Estimates, from a fitted model

For each compound: ML-estimated indentation hardness [GPa]; ML-estimated mean atomic volume [Å^3]; ML-estimated bulk modulus B [GPa]; ML-estimated thermal conductivity [W m⁻¹ K⁻¹]; ML-estimated melting temperature [kelvins]
CoCu, 1.8, 11.46, 155, 106, 1378
cubic V0.98W0.02C (Fm-3m), 30, 9.34, 286, 37.6, 2997
monoclinic KV2PS10 (Pc), 1.9, 23.2, 17.2, 1.29, 831
Be7Co6 (R-3m), 7.1, 8.88, 181, 57, 1660
Al0.02Ga1.98O3, 14, 10.41, 186, 10.9, 1970
Ni0.78Ru0.26Si1.93, 11, 13.25, 164, 33.6, 1450
LuCl, 2.3, 25.2, 38.3, 3.86, 1384
Si11Ni21Ir6, 7.4, 11.61, 225, 9.5, 1489
Ta0.3V0.7C, 32, 9.82, 302, 28.1, 3204
HfFeTi, 6.5, 16.60, 135, 12.7, 1585
Cu0.05As1.9Te2.842Se0.058, 1.3, 28.4, 31.9, 0.95, 651
Na2TmH5, 2.4, 11.90, 35.0, 3.28, 951
YbSi2Se, 5.4, 20.7, 72, 6.4, 1560
Cu10Zn2Sb4Te13, 2.2, 26.3, 41.8, 1.32, 888
As2W2S7, 1.9, 22.3, 23.3, 3.15, 885
Ta0.1Ir0.9Rh, 2.3, 14.00, 309, 83, 2240
Cd3Te2Cl2, 0.8, 28.8, 30.1, 0.64, 908
MnTl4Te3, 0.75, 31.1, 22.1, 0.486, 857
PtSb1.2Sn0.8, 5.9, 22.4, 127, 3.48, 1282
Ga2Se5Sn, 2.5, 26.4, 31.7, 1.76, 1113
K1.8Rb0.2HBrO, 0.66, 23.3, 17.9, 1.06, 747
TaSN, 9, 15.77, 114, 9.4, 1928
Tl7PO6, 1.3, 20.9, 25.7, 0.91, 805
V0.65W0.35, 5.4, 14.53, 225, 48.2, 2446